Surrogate-model predictions

Formula & Symmetry & Case & Method & Result \\
\hline
ZrO2 & P42/nmc & Ca migration by the vacancy mechanism, tetragonal, on Zr's site, paired with a vacancy of Zr, charge -6 & surrogate r2SCAN & hopping barrier for long-range diffusion 2.98 eV \\
Al2O3 & - & Ag interstitial carrying total charge +2, θ-phase & ML-estimated r2SCAN & energy barrier for diffusion (excluding formation) 0.53 eV \\
SiC & - & S_C–V_C pair [-2], 4H & ML-estimated r2SCAN & kinetic barrier to long-range diffusion 3.81 eV \\